Surrogate-model predictions

surrogate DFT-HSE06 predicts that Be on Al's site next to interstitial H in alpha-Al2O3 (space group R-3c) (remark: shallow levels aren't counted) has a (+2/+1) thermodynamic transition level above the valence band edge of 0.52 eV.

estimated DFT-HSE06 predicts that the Sb(Si)-H(i) associate in beta-Si3N4 has an E_bind (> 0 is attractive) for Sb(Si)^{-3} + H(i)^{-1} -> (Sb(Si)-H(i))^{-4} of -0.46 eV.

ML-DFT-HSE06 gives the B(In)-Si(In) associate in zinc-blende InP an E_bind (> 0 is attractive) for B(In)^{0} + Si(In)^{+1} -> (B(In)-Si(In))^{+1} of -0.09 eV.

ML-DFT-HSE06 predicts that Si on Zn's site next to Sr on Zn's site in wurtzite ZnO (space group P63mc) has an E_bind (> 0 is attractive) for neutral defects of 0.16 eV.